According to ML-r²SCAN+rVV10, K4Zr3Bi6Os2O24 (Fm-3m) has an E_form of -1.9 eV/atom.